Surrogate-model predictions (not simulated directly)

P4/nmm InBi(001) on Cmcm La3TaO7(100); ML-r2SCAN+rVV10; interface dipole potential 1.89 eV
P-3m1 La2O2Se(0001) on Cmcm CaSO4(100); ML-r2SCAN+rVV10; interface dipole potential -0.77 eV
CaMg<sub>2</sub>Sb<sub>2</sub>(0001) with a MgTe<sub>2</sub>O<sub>5</sub>(110) overlayer; ML-r2SCAN+rVV10; interface dipole potential 0.26 eV
CaGeN<sub>2</sub>(110) with a Rh(111) overlayer; ML-r2SCAN+rVV10; interface dipole potential 1.70 eV